Every entry in this file is a machine-learned estimate of what the listed functional would return, not a calculated or measured result. Some random noise has been added.

With exchange and correlation described by surrogate HSE06, the trapping energy (energy released when the neutral cluster binds one more neutral interstitial) for the Mn_i defect held at the vacancy-dopant cluster GaV in silicon is about 3.07 eV.
Density functional theory with surrogate HSE06 puts the cluster binding energy (isolated neutral vacancy and dopants minus the neutral cluster) for a dopant-vacancy complex of composition BiSi2V in germanium at about 2.3 eV.
With surrogate HSE06, the neutral-pair binding energy for one Cu atom in place of a host Ge atom directly beside substitutional Cr on the Ge site in Ge is 0.1 eV.
The defect-pair binding energy (all species neutral, positive for attraction) obtained with surrogate HSE06 for substitutional Pd immediately neighbouring Mo occupying one Si site in Si (Fd-3m) is 0.5 eV.
Modelling the complex formed when the Li interstitial joins a vacancy decorated with two N on adjacent substitutional sites in Si (Fd-3m) with surrogate HSE06, one finds that the sequential binding energy (energy with which the preformed neutral cluster holds one further neutral interstitial) is about 2.1 eV.
[surrogate HSE06] The defect-defect binding energy for Mn at an interstitial site immediately neighbouring substitutional Nb in silicon (remark: all defects neutral) is 1.5 eV.
Modelling an extra Mo atom between lattice sites bound to the vacancy-centred Mg4V cluster in silicon with surrogate HSE06, one finds that the interstitial trapping energy (energy before capture minus energy after, neutral charge states throughout) is 2.6 eV.
Going by surrogate HSE06, the defect-pair binding energy for the nearest-neighbour pair of the Pd_Ge substitutional defect and an extra Sc atom between lattice sites in SiGe, ordered as zinc blende (the real alloy is random) (remark: all defects neutral) should be about 2.26 eV.
[surrogate HSE06] The stepwise interstitial binding energy for the complex formed when one W atom in an interstitial position joins a vacancy whose nearest neighbours include one As in Si (remark: all defects neutral) is 3.1 eV.
The table lists the surrogate HSE06 neutral binding energy (referenced to the two isolated neutral defects, positive if pairing is favoured) for interstitial Cr as a nearest neighbour of one Pt atom in place of a host Si atom in SiGe, ordered as zinc blende (the real alloy is random) as about 1.8 eV.
The value we adopt for the surrogate HSE06 neutral-pair binding energy of the Au_i defect in the first coordination shell of S occupying one Si site in SiGe (F-43m) is 1.7 eV.
If surrogate HSE06 is used for SiGe with an interstitial C atom sitting right next to B occupying one Si site, the resulting complex binding energy (sum of the two neutral formation energies minus that of the neutral pair) is 1.82 eV.
Checked the surrogate HSE06 interstitial-to-cluster binding energy for the W interstitial trapped by a cluster of one N substituted next to a vacancy in germanium (remark: all defects neutral) and got 4.71 eV.
